Values estimated by a neural network for real and hypothetical materials:

Calculations on manganese-tantalum-boron metallic glass (62 at.% Mn, 15 at.% Ta and 23 at.% B) with ML-DFT-r2SCAN (remark: a learned potential made the glass) yield an energy of formation of 0.0 eV/atom.

Calculations on Ca3Y5Cu15As3P6 [Pnma] with ML-r2SCAN, quasi-harmonic to first order yield an α_V/3 at 300 K (r2SCAN) of 15 10⁻⁶/K.

Calculations on the (001) facet of ZnHfWO₆ [P4̄2₁m] with ML-DFT-r2SCAN yield an E_surf of 1.0 J/m2.

Calculations on the (001) facet of V₇In [I4/mmm] with ML-RPBE yield an O adsorption energy (RPBE) of -2.5 eV.

Calculations on As3P3Ru2O14 [Cmcm] with ML-r2SCAN+rVV10 yield a bulk modulus B of 83 GPa.

With ML-DFT-r2SCAN, we obtain for Ba₂Ti₃ZnSi₂O₁₃ [C2/c] a modulus of rigidity (G) of 53 GPa.

Calculations on YNiRhSnSb [P4/nmm] with ML-DFT-r2SCAN yield a bulk modulus B of 120 GPa.

With ML-r2SCAN+rVV10, we obtain for the (202̄1) facet of lanthanum antimonide (LaSb) [P6₃/mmc] a work function of 3.5 eV.